Machine-learning estimates, not calculations

Within ML-HSE06, the P_O-Sc_Hf pair in Hf0.5Zr0.5O2 in hafnia's polar orthorhombic form, with Hf and Zr in alternate (001) planes is found to have a complex binding energy for total charge +6 of 1.96 eV.
The 1NN complex of one P atom in place of a host Si atom with substitutional C on the Si site in diamond cubic Si (Fd-3m) was studied in ML-predicted HSE06, where its pair binding energy for a Fermi level at the valence band's top equals -0.57 eV.
Within surrogate HSE06, the Lu_Hf-N_i complex in m-HfO2 (remark: shallow levels aren't counted) is found to have an energy of the +2/+1 transition above the valence band top of 1.25 eV.
W(C) diffusing via V(C) [+1] in SiC (3C) was studied in ML-predicted HSE06, where its hopping barrier for long-range diffusion equals 5.36 eV.
P replacing an O atom beside Ga on the O site in α-quartz SiO2 was studied in ML-predicted HSE06, where its binding energy at E_F = the conduction band's bottom equals 0.21 eV.
Mn in interstitial configuration in the +2 charge state in BAs (zinc-blende) was studied in surrogate r2SCAN, where its hopping barrier for long-range diffusion equals 1.52 eV.
The nearest-neighbour pair of As at a site normally held by Mg and Li on the Mg sublattice in B1 MgO was studied in ML-HSE06 (remark: shallow levels aren't counted), where its thermodynamic +2/+1 level above the valence band equals 2.52 eV.
Ge on Al's site next to interstitial Be in α-Al2O3 was studied in estimated HSE06, where its complex binding energy with E_F at the conduction band's bottom equals 1.69 eV.
Within estimated r2SCAN, sulfur migration by the vacancy mechanism in ZrO2 (P42/nmc) (tetragonal, on O's site, paired with a vacancy of O, charge +2) is found to have a diffusion barrier of 1.56 eV.
A nearest-neighbor pair of a hydrogen atom at an interstitial site and manganese at a tin site in litharge-type SnO was studied in surrogate HSE06, where its complex binding energy with E_F at the valence band's top equals 0.12 eV.
Within ML-estimated HSE06, substitutional Ge on the Si site paired with P substituting for Si at nearest-neighbour distance in β-Si3N4 (P63/m) is found to have a complex binding energy for total charge -1 of 0.29 eV.
Within ML-HSE06, Sn occupying one Ga site and Ca at a site normally held by In on neighbouring sites in crystalline InGaZnO4, with Ga and Zn ordered in rows is found to have a binding energy of the 0 complex of 0.33 eV.
Within ML-estimated r2SCAN, Pd migration by the interstitial mechanism in HfSiO4 (I41/amd) (zircon-type, charge +3) is found to have an activation energy for migration of 0.88 eV.
Within surrogate r2SCAN, migration of interstitial Pt in LiTaO3 (R3c) (rhombohedral, charge +4) is found to have a migration barrier of 2.42 eV.
Within ML-estimated HSE06, a complex of the F_O substitutional defect and an extra Cu atom between lattice sites at nearest-neighbour separation in hexagonal La2O3 (remark: shallow levels aren't counted) is found to have a transition level for 0/-2 relative to the VBM of 4.87 eV.
Within ML-predicted HSE06, substitutional Mn on the Sn site and Ni occupying one Sn site side by side in rutile SnO2 (P42/mnm) is found to have a binding energy (positive if they attract) (Fermi level at mid-gap) of 0.54 eV.